compound, symmetry, functional, Poisson ratio
Ni2RhAg4, I4/mmm, ML-DFT-r2SCAN, 0.341
C₄Sc₅Zr, "C2/m, No. 12", ML-DFT-r2SCAN, 0.209